README: all listed values are machine-learned estimates of what the stated method would give and should not be cited as calculations or measurements. Some random noise has been added.

Turning to As on the Ge sublattice at the plane of contact between PtSi (MnP type) and Ge(111) (remark: an idealized interface), the estimated r2SCAN dopant segregation energy (best interface site relative to the semiconductor interior, negative if the interface is preferred) amounts to -0.6 eV.
In estimated HSE06, the incremental binding energy (separate cluster and interstitial minus the combined complex, all neutral) associated with a single B interstitial held at the vacancy-dopant cluster Ga2V in Ge is 5.2 eV.
Estimated defect-defect binding energy for rutile TiO2 containing a vacant Ti site and Zr at a site normally held by Ti as nearest neighbours (remark: all defects neutral) (estimated HSE06): -0.2 eV.
Q: What is the estimated r2SCAN+rVV10 relaxed work of adhesion for Au(001) on HfSiO4(100) (zircon structure) with O impurities at 2.6e14 cm⁻² between them (remark: this method failed a lab check: a work of adhesion's change between two substrates)? A: 1.2 J/m².
Note that the estimated HSE06 attachment energy (one extra neutral interstitial joining a neutral cluster, positive if bound) for an interstitial Pt atom trapped by a vacancy whose nearest neighbours include three N in germanium is 1.5 eV.
With estimated HSE06, the neutral-pair binding energy for a complex of interstitial Pd and a single Sc interstitial at nearest-neighbour separation in silicon is 1.0 eV.
Method: estimated HSE06; property: pair dissociation energy (energy needed to split the neutral pair into isolated neutral defects); structure: the vanadium-on-Si substitution in the first coordination shell of the Zr-on-Si substitution in HfSiO4 (I41/amd); value: 0.4 eV.
